Machine-learning estimates, not calculations

When N(O) diffusing via V(O) with charge -1 in HfO2 (polar orthorhombic) is calculated with ML-HSE06, the migration enthalpy is 2.93 eV.

When P substituting for C and Mg occupying one Si site on neighbouring sites in 3C-SiC in F-43m is calculated with ML-predicted HSE06, the pair binding energy (Mg_Si(-1) + P_C(+1) → Mg_Si–P_C(0)) is 0.83 eV.